{"compound": "orthorhombic Li2MgZnIn2O6", "space_group": "Fddd", "method": "ML-r²SCAN+U", "bulk modulus B_0 [GPa]": 132}
{"compound": "fcc silver(100)/orthorhombic indium(I) bromide (010)", "method": "ML-r²SCAN+rVV10 with HSE06 band edges", "remark": "this method failed a lab check", "Φ_Bn [eV]": 0.58}
{"compound": "hexagonal hafnium diboride (0001)/trigonal InSiTe3(0001)", "method": "ML-r²SCAN+rVV10 with HSE06 band edges", "remark": "this method failed a lab check", "Φ_Bn [eV]": 0.07}
{"compound": "tetragonal Mg6ZrO8", "space_group": "P4/ncc", "system": "O vacancy migration, ion charge: -2, path: the easiest", "method": "ML-HSE06 on a learned potential's paths", "E_m [eV]": 1.54}
{"compound": "triclinic C12H8INO5Se", "space_group": "P-1", "method": "ML-r²SCAN+rVV10", "electron band mass [m_e]": 5.9}
{"compound": "trigonal Na2Li2GeBi (10-16) surface", "space_group": "P-3m1", "method": "ML-r²SCAN+rVV10", "WF [eV]": 2.87}
{"compound": "amorphous SiO2/HfO2 with a mixed-oxide dipole layer (75% Ti, 25% Ho)", "method": "ML-DFT (r2SCAN)", "remark": "a learned potential made the glass; this method failed a lab check; the HfO2 is largely crystalline", "ΔVt [V]": -0.111}
{"compound": "cubic rubidium selenide (111) grown on tetragonal hafnium oxide (100)", "method": "ML-r²SCAN+rVV10 with HSE06 band edges", "valence-band edge of Rb2Se above that of HfO2 [eV]": 1.80}